Rough figures, taken from calculations and perturbed at random

hafnia (HfO2) (space group Pca2_1), Sr_Hf–Ta_Hf center by approximate HSE06 → pairing energy (positive = bound) for (Sr_Hf–Ta_Hf)[-2] from Sr_Hf[-2] + Ta_Hf[0] 0.06 eV
silicon (Si), Au_Si–Fe_i center by approximate HSE06 → pairing energy (positive = bound) for EF = Ev + Eg/2 0.78 eV
monoclinic zirconium dioxide (space group P2_1/c), V_O–H_i center by approximate HSE06 → pairing energy (positive = bound) for Fermi level at the host's own trapped hole's level -0.36 eV
gallium(III) nitride (GaN), F_N–Li_Ga center by approximate HSE06 → pairing energy (positive = bound) for (F_N–Li_Ga)[+1] from F_N[+2] + Li_Ga[-1] 1.8 eV